Estimates, from a fitted model

For each compound: ML-estimated electrical resistivity ρ [μΩ cm]; ML-estimated Young modulus [GPa]; ML-estimated Debye temperature Θ_D [K]; ML-estimated volume per atom [Å³ per atom]; ML-estimated bulk modulus [GPa]
Y₃Sb₂₃Si₁₁ [Fm3̄m, no. 225] is 90 67 240 25.7 57
FeSb [Pnma, no. 62] is 360 144 320 17.60 90
YPd₂B₂Ir is 67 216 360 13.38 210
Mn₁₂FeSi₃ [Pmmm, no. 47] is 180 204 480 12.23 130
Sr₃Hf₂Fe₆Ge₈ is 160 132 320 17.95 90
In₀.₉Ag₀.₁ is 16 25.8 130 24.7 46
LaCoPSe is 220 112 320 20.4 90
CeAl₃Ni is 53 139 370 18.41 90
Be2SiRh2 is 37 258 510 11.21 200
TaGa₂ is 75 192 330 17.03 130
Ti₁₁Nb₂Se₈ is 130 164 380 17.08 110
LuAl₂Ni₂C is 46 167 340 13.48 150
CuSb₂ is 31 85 240 22.9 71
SnZn₂Lu is 20 111 270 19.82 73
ScAl2Rh is 35 167 420 15.97 130
AlB₁.₉C₀.₁ is 9 279 880 8.70 170
Yb(CrMg)2 is 64 67 280 21.2 52
CeSiO is 180 141 370 18.63 100
MgNi₂P₂ [I4/mmm, no. 139] is 24 161 410 13.14 130
GdSn2Si2 is 45 87 270 22.7 70
Ti0.88Ag0.12 is 78 123 360 17.39 110
Na5Sr3N is 20 12.2 170 38.3 13
Hf₀.₆₇Ti₂.₃₃SiC₂ is 30 329 650 12.53 180
NiP₄ is 110 191 520 15.45 120